In place of calculations or measurements, all entries below give a machine-learned model's estimate of what the named method would yield. Some random noise has been added.

In the case of substitutional H on the Si site and interstitial Zn in adjacent positions in the SiGe, ordered as zinc blende (the real alloy is random) lattice, the neutral binding energy (referenced to the two isolated neutral defects, positive if pairing is favoured) from ML-predicted HSE06 is 3.9 eV.
As for the ZnGaV cluster in Si (Fd-3m), the cluster binding energy (isolated neutral vacancy and dopants minus the neutral cluster) with ML-predicted HSE06 comes out at about 2.94 eV.
We report the ML-predicted r2SCAN segregation energy per atom (most stable interface position minus a position inside the semiconductor) for an interface between Nb3Ga (relaxed from COD 1522559) and Si(111) containing a substitutional Bi atom (remark: an idealized interface) as -1.63 eV.
Here the complex binding energy (sum of the two neutral formation energies minus that of the neutral pair) for the Ta_Si substitutional defect directly beside one B atom in place of a host Si atom in β-Si3N4 is given by ML-predicted HSE06 as 4.0 eV.
[ML-predicted HSE06] The pair binding strength (energy by which the neutral pair lies below its separate neutral constituents) for interstitial Ag and a single O vacancy on neighbouring sites in wurtzite BeO is 5.37 eV.
If you need the minimum segregation energy (interface minus semiconductor interior, at the most favourable site) for the Hf5Ge3/Si(110) interface with the N-on-Si substitution (remark: an idealized interface), ML-predicted r2SCAN gives -3.82 eV.
In ML-predicted r2SCAN, the segregation energy associated with an interstitial Sc atom at the boundary between Si(001) and a film of ZrIr2 (relaxed from COD 1522490) (remark: an idealized interface) is -1.7 eV.
As for Mg at a site normally held by Si sitting between the Mo film and the Si(001) surface (remark: an idealized interface), the segregation energy (energy change on moving the dopant from inside the semiconductor to its most stable interface site) with ML-predicted r2SCAN comes out at -2.66 eV.
Our ML-predicted r2SCAN estimate of the work of separation after relaxation for Ba(110) in contact with Ni2Si(100) (Co2Si structure) across an interface containing a sheet density of 9.7e14 Ti atoms per cm² (remark: not checked against measurements) is 1.41 J/m2.
